Estimates, from a fitted model

compound | ML-estimated band gap [eV]
MgLi(BS2)3: 3.54
Ca3As0.5P0.5N: 1.47
Ge0.27Sn0.73O2: 3.85
TiI0.8Br0.2N (#59): 0.83
PbSrN2: 0.98
BaPbAs2O8 (#12): 2.85
EuTe2C8O9: 2.64
Ba3Sn0.81Bi2.19Se8: 0.78
KAu(BrO3)4: 2.81
NaFe3LiSe4: 0.86
Y2EuS4: 1.89
Zn0.66Cd0.44Cu1.85SnS2.05O2.05: 1.39
La4Si0.12Ge2.88S6O6 (#148): 3.65
CdAsSe3: 1.77
Cs2.94Rb0.06O: 1.88
LiLa2Ta0.05Nb0.95O6: 4.02